Machine-learning estimates for real and hypothetical materials.

Rb5Au3Hf4O12 [P-1]; ML-r2SCAN; cohesive energy per atom 5.49 eV atom⁻¹
Te12H14Br2O4Mg [P-1]; ML-r2SCAN+rVV10; cohesive energy per atom 2.95 eV atom⁻¹
Sc2Ir3PtSb4 [I-42m]; ML-r2SCAN; cohesive energy per atom 5.23 eV atom⁻¹
ScHf5N5 [R3m]; ML-r2SCAN; cohesive energy per atom 7.27 eV atom⁻¹
MgGa2GeP4 [P-42m]; ML-r2SCAN+rVV10; cohesive energy per atom 3.67 eV atom⁻¹
InTa2MoO6 [Pmmn]; ML-r2SCAN; cohesive energy per atom 6.50 eV atom⁻¹
K2Ca2(SO4)3 [P212121]; ML-r2SCAN; cohesive energy per atom 4.84 eV atom⁻¹
Ta6Nb5Ni [Immm]; ML-r2SCAN; cohesive energy per atom 7.07 eV atom⁻¹
Sr5In [Cmcm]; ML-r2SCAN; cohesive energy per atom 2.05 eV atom⁻¹
Ti4PC3 [P63/mmc]; ML-r2SCAN; cohesive energy per atom 6.70 eV atom⁻¹
Mg3Au4Zn7 [C2/m]; ML-r2SCAN; cohesive energy per atom 2.37 eV atom⁻¹
Cu2Mn2Te5 [P21/m]; ML-r2SCAN+rVV10; cohesive energy per atom 3.33 eV atom⁻¹
Sc3Ni7Ge2 [R-3m]; ML-r2SCAN; cohesive energy per atom 4.87 eV atom⁻¹
Cu5In2Ga3O10 [C2/m]; ML-r2SCAN; cohesive energy per atom 4.48 eV atom⁻¹
LuYN2 [P4/mmm]; ML-r2SCAN; cohesive energy per atom 6.53 eV atom⁻¹
Cd10Bi5PtO7 [P3m1]; ML-r2SCAN+rVV10; cohesive energy per atom 2.98 eV atom⁻¹
LaPt5Si3 [Cmcm]; ML-r2SCAN; cohesive energy per atom 6.14 eV atom⁻¹
Sr2Se3ZnIn4 [P422]; ML-r2SCAN; cohesive energy per atom 3.15 eV atom⁻¹
La4Y2Mg2AlNi6 [Immm]; ML-r2SCAN; cohesive energy per atom 4.25 eV atom⁻¹
Ba2PtScO3 [P4/nmm]; ML-r2SCAN; cohesive energy per atom 5.90 eV atom⁻¹
NbRuPt6 [P4/mmm]; ML-r2SCAN; cohesive energy per atom 6.19 eV atom⁻¹
Ca2Mn5Be2Al3 [C2/m]; ML-r2SCAN; cohesive energy per atom 3.41 eV atom⁻¹
Co4Si3 [Pnma]; ML-r2SCAN; cohesive energy per atom 5.02 eV atom⁻¹
LaSnNbO5 [Pca21]; ML-r2SCAN+rVV10; cohesive energy per atom 6.49 eV atom⁻¹
BaAg3Sb2 [P-3m1]; ML-r2SCAN; cohesive energy per atom 3.06 eV atom⁻¹
CsNb(LiN)3 [Fm-3m]; ML-r2SCAN; cohesive energy per atom 4.18 eV atom⁻¹
RhAuSn3 [P3m1]; ML-r2SCAN; cohesive energy per atom 4.02 eV atom⁻¹
Ca2Sc [I4/mmm]; ML-r2SCAN; cohesive energy per atom 2.62 eV atom⁻¹
K2AsBr3F2 [P-1]; ML-r2SCAN+rVV10; cohesive energy per atom 3.15 eV atom⁻¹
LaPt2Ga [P63/mmc]; ML-r2SCAN; cohesive energy per atom 5.61 eV atom⁻¹
MgNi2Ge [P63/mmc]; ML-r2SCAN; cohesive energy per atom 3.97 eV atom⁻¹
TaNi2Al [I4/mmm]; ML-r2SCAN; cohesive energy per atom 5.67 eV atom⁻¹